Estimates, from a fitted model

Table. ML-estimated modulus of compression [GPa].
As0.42P0.58, 28
MnSb2Si, 49
Hg0.84Ba0.16Te, 35
Zr2InC0.92S0.08, 130
Zr2CoRuF14, 19
Se0.1Ti0.9O2, 160
As12MgMn4, 76
CsO9P3Zn, 37